Estimates, from a fitted model

compound | ML-estimated thermal conductivity [W m⁻¹ K⁻¹]
La4 N2 O3: 2.19
ZnIn1.4Sc0.6Te4: 1.07
Br1 S1 Sc1: 3.97
Ba2 O9 P2 Pt1: 2.55
Sn0.85Si0.15Bi6Te10: 0.80
Cd1 Li4 P2: 3.16
Co1 Ga2: 34.8
Gd1 Li3 Sb2: 2.23
Ag3 Ge1 P7: 1.56
CsTb9(Cd2O9)2: 1.91
La0.005Ca1.995Nb2O7 [Cmc21]: 1.35
Na0.98Fe0.31Co0.69O2: 5.9
Cl3 N1 Sc2: 4.66
Ag7 Nb1 Se6: 0.297
As3 Na2 Se7 Tl3: 0.459
In1 Ir2 Y1: 26.9
pentlandite-type Co8PdS8: 6.4
Er1 Sb1 Te1: 11.2
Ce1 Co12 Fe4 [Im-3]: 21.4
As2 Cu1: 12.7
Ce1 Li1 O2: 3.10
BaSm2Hf2HgO9: 1.48
Mn3 Sb1 Se3: 1.18
Cl6 Na1 Rb2 Sc1: 1.11
Ca1.004La0.1964Mg0.7856Fe0.011Mn0.003C2O6 [R-3]: 4.44
Hf2 Lu2 O7: 1.78
Al2 Ca5 Sc6: 12.0
Ta0.62W0.38B: 47.9
As2 Ge1 Mg1: 8.4
Hg3S4HAs: 0.391
As1 Mn1 Nb1: 10.3
La3Ni3Si2SbO14: 1.95